Machine-learning estimates.

Formula; Space group; Functional; Average phonon frequency [1/cm]
SrNb2O3(PO4)2; R-3c; ML-r2SCAN; 447
orthorhombic Ba₃SrMo₄Pd₄O₂₄; No. 71; ML-r2SCAN; 361
triclinic K₂La₃Ge₃Se₁₃; No. 1; ML-r2SCAN; 133
cubic Sr₃Pt; No. 223; ML-r2SCAN; 80
As3Cd2F5; Immm; ML-r²SCAN+U; 197
tetragonal Ni₃AuAl₂; No. 123; ML-r2SCAN; 209
rhombohedral Hf₄C₃N; No. 166; ML-r2SCAN; 355
rhombohedral CaTi; No. 148; ML-r2SCAN; 152
TaRhSi; F-43m; ML-r2SCAN; 221
monoclinic Zn₂WO₅; No. 15; ML-r2SCAN; 349
cubic dipotassium selenide (K₂Se); No. 225; ML-r²SCAN+rVV10; 105
BaFe2V2O8; I41/acd; ML-r²SCAN+U; 358
BiMnSe2Cl; Pnma; ML-r2SCAN; 124
orthorhombic rubidium hexafluorohafnate(IV) (Rb₂HfF₆); No. 71; ML-r2SCAN; 221
tetragonal Sr₂MgNi₂; No. 127; ML-r2SCAN; 123
monoclinic B₈F₁₂Cl₄; No. 14; ML-r²SCAN+rVV10; 500
CoTeO4; Pnma; ML-r²SCAN+U; 368
triclinic C₇H₁₉CoN₁₂; No. 2; ML-r2SCAN; 1122
triclinic C₈H₃₄Al₂N₆O₁₆P₄; No. 2; ML-r²SCAN+rVV10; 1122
orthorhombic SrLaAgTe₂S; No. 63; ML-r²SCAN+rVV10; 113
tetragonal Be₆Cd₃Sb₄P₂; No. 123; ML-r²SCAN+rVV10; 243
orthorhombic Ni₂PbO₂S₂; No. 51; ML-r2SCAN; 259
cubic Co₃Ge₄Mo₄Rh; No. 216; ML-r2SCAN; 211
cubic Li₂MgSi; No. 215; ML-r2SCAN; 256
trigonal KRbEr₂W₄O₁₆; No. 164; ML-r2SCAN; 361
monoclinic CeMnIn₄Hg₆Se₇; No. 12; ML-r2SCAN; 88
orthorhombic Li₂ZnSnTe₄; No. 58; ML-r²SCAN+rVV10; 150
trigonal CsZn₃I₇; No. 156; ML-r²SCAN+rVV10; 86
cubic ScRu₃; No. 221; ML-r2SCAN; 160
orthorhombic La₂NiO₄; No. 62; ML-r2SCAN; 272
monoclinic CrV₂S₇; No. 5; ML-r²SCAN+rVV10; 259
tetragonal Sn₄AsSe₃; No. 82; ML-r2SCAN; 97